Surrogate-model predictions

Within surrogate HSE06, a complex of a single In atom replacing Al and interstitial Ni at nearest-neighbour separation in zinc-blende AlAs is found to have a binding energy of the neutral pair of 0.11 eV.
Within surrogate HSE06, the 1NN complex of F at a site normally held by O with Ni at an interstitial site in rutile GeO2 is found to have a binding energy for E_F pinned at mid-gap of -0.37 eV.
A single W atom replacing Ga directly beside substitutional In on the Ga site in β-Ga2O3 was studied in estimated HSE06, where its binding energy associated with In_Ga(0) + W_Ga(+3) → In_Ga–W_Ga(+3) equals -0.05 eV.
Within estimated HSE06, the nearest-neighbour configuration of F occupying one O site and a single La atom replacing Hf in monoclinic HfO2 (space group P21/c) is found to have a reaction energy gain for F_O(+1) + La_Hf(0) → F_O–La_Hf(+1) of 0.33 eV.
A complex of Al at a Ga site and Li at a Ga site in cubic GaSb was studied in ML-predicted HSE06, where its fixed-charge binding energy for Al_Ga(0) + Li_Ga(-2) → Al_Ga–Li_Ga(-2) equals -0.04 eV.
A complex of the Hf monovacancy and S at a site normally held by O at nearest-neighbour separation in HfZrO4 (space group Pc) (an ordered alloy) was studied in ML-HSE06, where its binding energy (positive if they attract) (S_O(0) + v_Hf(-4) → S_O–v_Hf(-4)) equals 1.51 eV.
Within ML-HSE, the complex formed by Pd at a substitutional site and interstitial vanadium in diamond (carbon) is found to have a pair binding energy (neutral pair from neutral constituents, isolated defects minus complex) of 5.23 eV.
The O_i defect and Y on the In sublattice on neighbouring sites in zinc-blende InP was studied in ML-HSE06, where its binding energy at E_F = mid-gap equals 0.32 eV.
Within ML-HSE06, the 1NN complex of the Zn vacancy with one P atom in place of a host S atom in zinc-blende ZnS is found to have a binding energy (positive if they attract) (P_S(+1) + v_Zn(+1) + h⁺ → P_S–v_Zn(+3)) of 2.6 eV.
Substitutional Al on the Zn site and Mg at a site normally held by Ga side by side in InGaZnO4 (space group P2/m) (an ordered alloy) was studied in ML-predicted HSE06, where its binding energy (positive if they attract) (between neutral defects) equals 2.99 eV.
Within ML-estimated HSE06, a vacancy left by a missing Se atom in the first coordination shell of substitutional W on the Se site in 2H-WSe2 (space group P63/mmc) is found to have a neutral complex dissociation energy of 0.12 eV.
Within estimated HSE06, the S-on-N substitution and a single Be interstitial on neighbouring sites in wurtzite AlN is found to have an energy released by the reaction S_N(+1) + Be_i(0) → S_N–Be_i(+1) of 0.34 eV.
Within ML-predicted HSE06, the B_Si-Ga_N pair in β-Si3N4 is found to have a binding energy evaluated at mid-gap of 0.98 eV.
Within ML-estimated HSE06, the Lu-on-La substitution directly beside a vacant O site in rhombohedral LaAlO3 (space group R-3c) is found to have a defect-pair binding energy for Lu_La(0) + v_O(+1) → Lu_La–v_O(+1) of 0.04 eV.
The V_Si-Fe_i pair in 4H-SiC was studied in surrogate HSE06, where its binding energy of the neutral pair equals 4.4 eV.
Within ML-HSE06, a Mn_Ga substitution paired with Sr replacing a Ga atom in wurtzite GaN (space group P63mc) is found to have a charge-conserving binding energy for Mn_Ga(-1) + Sr_Ga(-1) → Mn_Ga–Sr_Ga(-2) of -0.4 eV.